# Values estimated by a neural network (not calculations)

- H-C-La-O glass (35 at.% C, 12 at.% La and 7 at.% O, balance H, 2.083 g/cc): ML-r²SCAN+rVV10 (remark: a learned potential made the glass) Young's modulus of elasticity 103 GPa
- AgAlSnS4 in Imma, (110) surface, from the bulk band edges: ML-r²SCAN ionization potential 6.12 eV
- junction between β-Ga2O3 and β-(Al0.25Lu0.75)2O3, coherently strained to (010)-oriented β-Al0.25In0.25Ga1.5O3: an ML model of a dielectric-dependent hybrid+SOC (remark: this method failed a lab check) barrier height for electrons going from β-Ga2O3 to β-Al0.5Lu1.5O3 1.98 eV
- (100)-oriented Sc2VTe4 surface in C2/m, from the bulk band edges: ML-HSE06 ionization potential 4.60 eV